ML-r2SCAN+rVV10 with HSE06 band edges predicts that a titanium-on-sodium antisite in ordered Na1.5Li1.5TiSe2S2 (P3, no. 143) (at the chemical potential limit most favorable to the defect) (remark: further charges may be stable) has an E_f(q = 0, EF = E_VBM) of 2.12 eV.